Within ML-r2SCAN, Ir2Rh5Pd [P3m1] is found to have a transport spin polarization of -4 %.
YbFe2Sn2 [I4/mmm] was studied in ML-r2SCAN, where its transport spin polarization equals 66 %.